Wherever a method is named below, the value is a machine-learned estimate of what it would give, not a calculation or measurement. Some random noise has been added.

For the first-neighbour pair formed by one W atom in place of a host Ga atom and interstitial Co in zinc-blende GaP, the ML-predicted HSE06 binding energy (energy released when two neutral defects form a neutral pair) is 1.5 eV.
The short answer is that the ML-predicted HSE06 pair binding energy (neutral charge states, negative if unbound) for an extra Zn atom between lattice sites immediately neighbouring a single W interstitial in wurtzite GaN is 1.16 eV.
ML-predicted HSE06 | In occupying one B site in the first coordination shell of a single Fe interstitial in cubic BN (remark: all defects neutral) | defect-defect binding energy | 0.7 eV
Going by ML-predicted HSE06, the pairing energy (isolated neutral defects minus neutral pair, positive if bound) for the nearest-neighbour configuration of an interstitial Ta atom and S substituting for O in InGaZnO4 should be -0.91 eV.
